Task: estimate the ML-r2SCAN result for amorphous Ta60Ba26Ca14 oxide (remark: a learned potential made the glass).
Answer: static dielectric constant 15.1

Task: estimate the ML-r2SCAN result for At1 Ca12 O32 Sn7 (P1, #1).
Answer: predicted band gap 0.62 eV